Machine-learning estimates, not calculations

compound; symmetry; system; functional; remark; result
beta-Si3N4; P63/m; substitutional Te on the N site and interstitial C side by side; surrogate HSE06; shallow levels aren't counted; transition level above valence band (+1/0) 2.81 eV
diamond cubic Si; Fd-3m; first-neighbour pair formed by an interstitial Ni atom and one H atom in an interstitial position; ML-estimated HSE06; shallow levels aren't counted; transition level above valence band (+1/-1) 0.63 eV